Machine-learning estimates, not calculations

According to ML-predicted r2SCAN+rVV10, Ia-3 Pr2O3(110) with a P-4m2 Ga2AsP(112) [zincblende (110)] overlayer has a W_sep of 1.53 J/m^2.